README: all listed values are machine-learned estimates of what the stated method would give and should not be cited as calculations or measurements. Some random noise has been added.

The value we adopt for the estimated r2SCAN solute segregation energy (energy with the dopant at its preferred interface site less that with it in the semiconductor) of an interface between Pt₃Si and SiGe(100) containing interstitial Cl (remark: an idealized interface) is -1.47 eV.
The estimated HSE06 data give the binding energy (positive if they attract) (between neutral defects) for the Ca_Si-Sb_Si associate in beta-silicon nitride as 5.2 eV.
For the binding energy for neutral pair from neutral constituents (> 0 is attractive) for a vanadium-on-zinc substitution paired with a tantalum interstitial in zinc oxide (ZnO), the estimated HSE06 value is 0.25 eV.
The estimated HSE06 prediction for the complex binding energy for neutral pair from neutral constituents (positive means attraction) of the Te–Pt complex (Te$_{\mathrm{O}}$–Pt$_{\mathrm{i}}$) in quartz (SiO$_2$) (P3$_2$21) is 1.30 eV.
In the estimated r2SCAN description of the In-on-Si substitution in the interfacial region of Mg₂La (relaxed from COD 2206344)/Si(111) (remark: an idealized interface), the best-site segregation energy (interface minus semiconductor interior) is -1.69 eV.
At the estimated r2SCAN+rVV10 level, the relaxed work of separation for RuO₂(101) (rutile structure) coated with Ir(111), with 10.3 atoms/nm² of Si at the boundary (remark: this method has passed no lab check, and failed one on pairs that react) is 3.4 J m⁻².
Note that the estimated HSE06 binding energy (positive if they attract) (between neutral defects) for chlorine on a lattice site neighboring the vanadium interstitial in diamond-cubic germanium is about 2.3 eV.
We consider an overlayer of Sn(100) on Mo₂N(101) (anti-anatase structure) with 11.8 atoms of H per square nanometre at the buried interface (remark: not checked against measurements), for which the estimated r2SCAN interfacial work of separation is 0.4 J m⁻².
Based on estimated HSE06, the binding energy (positive if they attract) (between neutral defects) for the V_Ga–Mnᵢ complex in GaN is estimated at 8.9 eV.
Applied to the YS/Si(111) heterointerface hosting In at a site normally held by Si (remark: an idealized interface), estimated r2SCAN gives the segregation energy (negative when the best interface site is more stable than a site inside the semiconductor) as about -1.1 eV.
Modelling an overlayer of Sb(0001) on Ta-terminated Ta₂N(0001) (ε-Fe2N structure) with Cr at an areal density of 8.3 nm^-2 at the buried interface (remark: this method has passed no lab check, and failed one on pairs that react) with estimated r2SCAN+rVV10, one finds that the relaxed work of adhesion is 3.2 J m⁻².
